Estimated by a model fitted to DFT

We ran ML-r2SCAN+rVV10 on cobalt(111) [Fm-3m] deposited on nickel monoaluminide (110) [Pm-3m] and found that its work of separation is 3.77 J/m^2.